A fitted model's guesses for real and hypothetical materials (not calculations).

1. Al₂Ba₄CuDy₂O₁₁ in C2/m: ML-r2SCAN, quasi-harmonic to first order average linear CTE at room temperature (r2SCAN) 10 ppm/°C
2. N₄WY₂ in Pnma: ML-r2SCAN, quasi-harmonic to first order average linear CTE at room temperature (r2SCAN) 6 ppm/°C